CdZnTeSe in I2_12_12_1, no. 24 / ML-r²SCAN+rVV10 / m_h*: 0.55 m0
(111) AuScTe3 surface in P1, no. 1 / ML-r²SCAN+rVV10 / E_surf: 0.37 J/m2
Ba2In5P5 in Pnma, no. 62 / ML-DFT-r2SCAN / isotopically pure average lattice thermal conductivity at 300 K (r2SCAN, BTE): 2.26 W m-1 K-1
amorphous Sb43Ge7Te50 / ML-r²SCAN+rVV10 (remark: a learned potential made the glass) / Young's modulus: 22.2 GPa
amorphous Ga60Ge29Zn11 oxide / ML-r²SCAN+rVV10 (remark: a learned potential made the glass) / Young's modulus: 95 GPa
Li4GeRuO6 in Pmn2_1, no. 31 / ML-DFT-HSE06 / ΔE_f: -1.83 eV/atom
a-Ga-P-B (18 at.% P and 7 at.% B, balance Ga) / ML-DFT-r2SCAN (remark: a learned potential made the glass) / formation energy per atom: 0.03 eV/atom
Ti3GeO8 in P-4m2, no. 115 / ML-DFT-r2SCAN / shear modulus: 66 GPa
Zr2In2Ga2Hg3Se12 in P1, no. 1, Hg_{i} defect, in the growth that favours it most / ML-r²SCAN+rVV10 with HSE06 band edges (remark: further charges may be stable) / ΔH_f (E_F = E_VBM + E_g/2): 0.65 eV
HoTm6S8 in Fm-3m, no. 225 / ML-DFT-r2SCAN / ΔE_f: -2.34 eV/atom
interface between V2Ga5 and O-terminated diamond (111) / ML-DFT-r2SCAN / interface energy E_int: -4.16 J/m2
stannite Ag2CdSnS4, Dy_{Cd} defect / ML-r²SCAN+rVV10 with HSE06 band edges (remark: further charges may be stable; 4f levels left out) / (1+/0) donor level above the valence band: 1.28 eV
B1 potassium hydride, Fe_{K} defect / ML-r²SCAN with HSE06 band edges (remark: further charges may be stable) / (1+/0) donor level above the valence band: 2.76 eV
GaHg(TeO3)2 in P21/c, (100) surface / ML-DFT-r2SCAN / valence band maximum below the vacuum level: 6.28 eV
InGaP (93.75% In)/AlAs interface, (001) orientation, at the in-plane lattice constant of In0.375Al0.625As / ML-HSE06 + spin-orbit coupling (remark: this method failed a lab check) / CBO (AlAs − In0.9375Ga0.0625P): 0.31 eV
Na4Sc3VO8 in R-3m, (0001) surface / ML-r²SCAN+U / valence band maximum below the vacuum level: 1.75 eV